Neural-network predictions for materials that may not exist:

When TiCrBa (space group P6̄2m) is calculated with ML-r²SCAN, the mean linear thermal expansion at 300 K is 16.3 ppm/K.
We ran ML-r²SCAN on Y₂BC₂H (space group Pnma) and found that its mean linear thermal expansion at 300 K is 7.5 ppm/K.
We ran ML-r²SCAN, quasi-harmonic to first order on LiCoAl₂ (space group Cmcm) and found that its mean linear thermal expansion at 300 K by r2SCAN is 14.6 10⁻⁶/K.
When CaTe₃ (space group Aea2) is calculated with ML-r²SCAN, quasi-harmonic to first order, the mean linear thermal expansion at 300 K by r2SCAN is 21.2 10⁻⁶/K.